Task: estimate the ML-r2SCAN meta-GGA result for Mg4Au2Mn3 in P-1, No. 2.
Answer: lowest plasmon 12 eV